The following values are all machine-learning estimates of the named functional's results, rather than calculations or measurements. Some random noise has been added.

For a system consisting of a complex of an extra Pt atom between lattice sites and the Li_Ge substitutional defect at nearest-neighbour separation in Ge (Fd-3m), the surrogate HSE06 neutral-pair binding energy is 3.2 eV.
Going by surrogate HSE06, the stepwise interstitial binding energy for a vacancy decorated with one In on adjacent substitutional sites in Ge (Fd-3m) after capturing a single O interstitial (remark: all defects neutral) should be 1.73 eV.
As for a single Cr interstitial as a nearest neighbour of the Cd_Si substitutional defect in silicon (remark: all defects neutral), the binding energy with surrogate HSE06 comes out at 1.9 eV.
For reference, the surrogate HSE06 pairwise binding energy for Cu at an interstitial site directly beside substitutional H on the Ge site in SiGe (F-43m) (remark: all defects neutral) is 2.98 eV.
The surrogate HSE06 defect-defect binding energy for a complex of an interstitial Ta atom and substitutional Ga on the Ge site at nearest-neighbour separation in Ge (Fd-3m) (remark: all defects neutral) is 1.77 eV.
If you need the vacancy-dopant cluster binding energy (amount by which the neutral cluster lies below all its isolated neutral parts) for a single Al2Sn2V defect in silicon, surrogate HSE06 gives 4.5 eV.
Turning to the Li interstitial attached to the Be2V complex in germanium, the surrogate HSE06 interstitial binding energy (relative to the existing neutral cluster and a distant neutral interstitial, positive if bound) amounts to 1.8 eV.
Going by surrogate HSE06, the neutral-state binding energy for the 1NN complex of Ge substituting for Si with Ti on a host lattice site in silicon should be about 0.28 eV.
For the complex formed when one Cl atom in an interstitial position joins a vacancy decorated with four Sb on adjacent substitutional sites in silicon, the incremental binding energy (separate cluster and interstitial minus the combined complex, all neutral) expected from surrogate HSE06 is 0.4 eV.
In this work, the sequential binding energy (energy with which the preformed neutral cluster holds one further neutral interstitial) for the complex formed when interstitial Pd joins a vacant site bordered by one Te in substitutional positions in Ge (Fd-3m) at the surrogate HSE06 level is about 2.6 eV.
[surrogate HSE06] The pair binding energy for Pt occupying one Si site and an interstitial Zn atom in adjacent positions in the Si lattice (remark: all defects neutral) is 1.4 eV.
